Crystal	Theory	Remark	Work of separation [J m-2]
BaO (001) covered by Co (0001)	ML-r²SCAN+rVV10	this method failed a lab check	0.97
RuB2 (110) covered by Cr (110)	ML-r²SCAN+rVV10	this method failed a lab check	4.64
ZrC (001) covered by W (110)	ML-r²SCAN+rVV10	this method failed a lab check	3.59
Mo2C (110) covered by Pt3Sn (111)	ML-r²SCAN+rVV10	this method failed a lab check	3.82
SrO (001) covered by TiN (001)	ML-r²SCAN+rVV10	this method failed a lab check	0.68
SnO2 (100) covered by Al3Sc (111)	ML-r²SCAN+rVV10	this method failed a lab check	2.87
Cr(110) on Ru-ended RuSi(111) (caesium chloride structure)	ML-r²SCAN+rVV10	this method failed a lab check	3.94
N-terminated tungsten carbide-structured TaN (10−12) covered by Pb (111)	ML-r²SCAN+rVV10	this method failed a lab check	0.90
Al-terminated V2AlC (0001) covered by Zn (0001)	ML-r²SCAN+rVV10	this method failed a lab check	1.70
Al2SiO5 (101) covered by W (110)	ML-r²SCAN+rVV10	this method failed a lab check	1.24
MgO (001) covered by NiAl (110)	ML-r²SCAN+rVV10	this method failed a lab check	0.69
Sn-terminated Ti2SnC (0001) covered by Ni (111)	ML-r²SCAN+rVV10	this method failed a lab check	3.20
β-silicon nitride-structured Si3N4 (10−10) covered by Cu (111)	ML-r²SCAN+rVV10	this method failed a lab check	1.94
Os(0001) on S-ended Ti2SC(0001) (211 MAX structure)	ML-r²SCAN+rVV10	this method failed a lab check	2.41
Ni2Si (101) covered by Ga (010)	ML-r²SCAN+rVV10	this method failed a lab check	2.74
Sr-terminated SrHfO3 (010) covered by CuAu (101)	ML-r²SCAN+rVV10	this method failed a lab check	0.89